At the ML-r²SCAN+rVV10 level, Sr2NBr(10-14) [R-3m] shows an ionisation energy of 3.19 eV.
At the ML-r²SCAN+rVV10 level, the (2-1-12) surface of indium hafnium bromide InHfBr6 [P312] shows an ionisation energy of 6.30 eV.
At the ML-r²SCAN level, the (001) surface of lead yttrium silver sulfide PbYAgS3 [C2/m] shows an ionisation energy of 4.80 eV.
According to ML-r²SCAN+U, BeSiO3(11-20) [R-3] has an ionisation energy of 7.88 eV.
According to ML-r²SCAN, the (100) surface of cesium rhodium selenide CsRhSe2 [P2_1/m] has an ionisation energy of 2.56 eV.
At the ML-r²SCAN+U+rVV10 level, TiO(PO3)2(010) [Fdd2] shows an ionisation energy of 8.92 eV.
According to ML-r²SCAN+rVV10, SeO2(001) [Pnma] has an ionisation energy of 8.13 eV.
At the ML-r²SCAN+U level, the (010) surface of samarium tantalum oxide SmTaO4 [P2/c] (remark: 4f levels left out) shows an ionisation energy of 7.75 eV.
At the ML-r²SCAN+rVV10 level, the (210) surface of lithium hafnium iron arsenide LiHfFeAs [F-43m] shows an ionisation energy of 3.38 eV.
At the ML-r²SCAN level, the (110) surface of Li2Mo2O7 [Cmc21] shows an ionisation energy of 7.71 eV.
According to ML-r²SCAN+rVV10, the (100) surface of zinc indium selenide ZnIn2Se4 [I-42m] has an ionisation energy of 6.14 eV.
At the ML-r²SCAN level, the (301) surface of Li2SrTiSe4 [I-42m] shows an ionisation energy of 5.72 eV.
According to ML-r²SCAN+rVV10, the (110) surface of GaS [I4/mcm] has an ionisation energy of 5.22 eV.
At the ML-r²SCAN level, BaBiSbSe4(100) [I4/mcm] shows an ionisation energy of 5.13 eV.
At the ML-r²SCAN level, the (001) surface of sodium strontium telluride Na4SrTe3 [I4/mcm] shows an ionisation energy of 4.45 eV.
At the ML-r²SCAN+U+rVV10 level, the (010) surface of TiGe2H3PO6·2H2O [P21/c] shows an ionisation energy of 6.46 eV.